| crystal | space group | case | functional | remark | result |
|---|---|---|---|---|---|
| monoclinic CdYO4 | P2/c | - | ML-r²SCAN+U shifted to the HSE06 gap | - | refractive index n_c at 589 nm 2.22 |
| rhombohedral Sr4AlZn4Pt3 | R-3m | - | ML-DFT-r2SCAN | - | ε_1 at 633 nm -8.1 |
| trigonal Ge7GaO16 | P3_2 | - | ML-r²SCAN+U+rVV10 | - | ρ 4.11 g/cm^3 |
| tetragonal Tl10Sn3Ge2S5 | I-42d | - | ML-r²SCAN+rVV10 | - | vibrational free energy at 200 K -31.3 meV per atom |
| tetragonal Ba4Na12CuAg9HgF42 | P4_2nm | - | ML-DFT-r2SCAN | - | ab-plane hole mass 10.8 m0 |
| orthorhombic Y3Mg2Zn9NiPd3 | Imm2 | - | ML-DFT-r2SCAN | - | E_coh 3.02 eV per atom |
| monoclinic Sr3Ca3Eu2Rh2O12 | C2/c | absolute temperature 300 K | ML-DFT-r2SCAN | - | heat-capacity-weighted anharmonic phonon linewidth as a percentage of frequency 2.64 |
| Sr7Mg8Zn6Ga28Ru | P4mm | - | ML-DFT-r2SCAN | - | magnitude of the spin polarisation of the Fermi-level density of states 2.3 % |
| Au3InSb2 | I4/mmm | - | ML-DFT-r2SCAN | - | ε_1 at 633 nm -26.4 |
| LaB2C3ClO10 | P-1 | - | ML-DFT-r2SCAN | - | density of states effective mass of holes 9.1 m0 |
| monoclinic Ca2Bi2O5 | P2_1/c | - | ML-DFT-r2SCAN | - | vibrational free energy at 200 K 31.8 meV per atom |
| I41md NbAs(001) on R-3m BaTiF6(10-10) | - | - | ML-r²SCAN+rVV10 with HSE06 band edges | this method failed a lab check | Φ_Bp 6.15 eV |
| rhombohedral CsSnTe2 | R-3m | - | ML-r²SCAN+rVV10 | - | 400–700 nm absorption cross section per volume of a sphere in water in the small-particle limit 8.93 μm²/μm³ |
| cubic ZrPd4Ir | F-43m | - | ML-DFT-r2SCAN | - | 400–700 nm absorption cross section per volume of a sphere in water in the small-particle limit 11.8 μm²/μm³ |
| tetragonal Co2Bi | I4/mmm | - | ML-DFT-r2SCAN | - | minimum unscreened plasma energy over polarizations 3.57 eV |
| CsDySeS | Iba2 | - | ML-r²SCAN+rVV10 | - | highest phonon frequency ω_max 299 cm⁻¹ |
| rhombohedral Be2Al2RuPtRh | R3 | - | ML-DFT-r2SCAN | - | absorptive part ε_2 of the interband dielectric function averaged from 800 to 2500 nm 22.6 |
| Mg6Al2BiPt | Cmcm | - | ML-r²SCAN+rVV10 | - | cohesive energy per atom with spin-orbit coupling (SOC) 2.80 eV per atom |
| monoclinic Cu4FeSn2S7 | C2 | - | ML-DFT-r2SCAN | - | elastic stiffness constant C13 56 GPa |
| tetragonal SrAl2OsH8 | P4_2/mmc | - | ML-DFT-HSE06 | - | birefringence magnitude 0.105 |
| orthorhombic Nb2Pt3Se8 | Pbam | Pt-on-Nb antisite defect | ML-DFT-HSE06 | further charges may be stable | trap depth E_c − E_t (+1/0) 0.63 eV |
| monoclinic CaMn3Os3Ru | C2/m | - | ML-DFT-r2SCAN | - | intensity reflection coefficient at 450 nm 56.4 % |
| tetragonal Th2Au4ZnGa3 | P-4m2 | - | ML-DFT-r2SCAN | - | width of the hyperbolic region 0.000 eV |
| NH4BiAsO4F | Cc | - | ML-r²SCAN+rVV10 and r²SCAN | - | polaronic electron mass 2.96 m0 |
| orthorhombic YInTe3 | Ama2 | - | ML-r²SCAN+rVV10 shifted to the HSE06 gap | - | long-wavelength birefringence 0.221 |
| monoclinic Cu2HgGeTeSe3 | Cm | - | ML-r²SCANh | - | atomic volume 24.6 Å3/atom |
| orthorhombic TlCaBr3 | Cmcm | - | ML-HSEsol, of the electrons alone, at long wavelengths | - | refractive index 1.92 |
| beta-Mg2Si(331) surface | - | from the bulk band edges | ML-DFT-HSE06 | - | EA 3.35 eV |
| monoclinic Nd3Ti2O8F | C2/c | - | ML-DFT-r2SCAN | 4f levels left out | estimated dE_g/d ln V -2.06 eV |
| GeTa3(VO4)6 | R3 | - | ML-DFT-r2SCAN | - | estimated dE_g/d ln V -0.16 eV |
| tetragonal Ti2RhPd3B4 | P-4m2 | - | ML-DFT-r2SCAN | - | first (lowest) plasmon energy 18.0 eV |
| SrCaHgS3 | Cm | - | ML-r²SCAN shifted to the HSE06 gap | - | long-wavelength birefringence 0.064 |